Estimated by a model fitted to DFT

formula	symmetry	system	functional	migration barrier [eV]
tetragonal tin monoxide	P4/nmm, tetragonal	magnesium hopping between interstitial positions, +2 charge state	ML-predicted r2SCAN meta-GGA	0.68
zinc-blende gallium arsenide	F-43m, cubic	chromium hopping between interstitial positions, neutral	estimated r2SCAN meta-GGA	0.55